Machine-learning estimates for known or invented materials (not simulated directly)

When the (010) surface of Pt2 Sn2 Ta1 Y1 in Pmn2₁, no. 31 (from the bulk band edges) is calculated with ML-DFT-HSE06, the E_vac − E_VBM is 3.96 eV.
When the (001) surface of SmMg2SbO6 in Cmcm (from the bulk band edges) is calculated with ML-DFT-r2SCAN (remark: 4f levels left out), the E_vac − E_VBM is 5.67 eV.
When the (101) surface of As1 B1 In4 P4 in Pma2, no. 28 (from the bulk band edges) is calculated with ML-DFT-r2SCAN, the E_vac − E_VBM is 5.03 eV.
We ran ML-DFT-HSE06 on the (103) surface of Ba1 K2 Np2 S7 in I4/mmm, no. 139 (from the bulk band edges) and found that its E_vac − E_VBM is 5.49 eV.
We ran ML-DFT-r2SCAN on the (001) surface of Fe1 O4 V1 in I4₁/a, no. 88 (from the bulk band edges) and found that its E_vac − E_VBM is 7.82 eV.
We ran ML-r2SCAN+rVV10 on the (010) surface of S4 Sn1 Sr2 in Ama2, no. 40 (from the bulk band edges) and found that its E_vac − E_VBM is 4.96 eV.
We ran ML-DFT-r2SCAN on the (210) surface of Be1 Te1 in F4̄3m, no. 216 (from the bulk band edges) and found that its E_vac − E_VBM is 5.45 eV.
When the (010) surface of Be2 C6 Cl5 F4 Na1 in P2₁, no. 4 (from the bulk band edges) is calculated with ML-DFT-HSE06, the E_vac − E_VBM is 7.47 eV.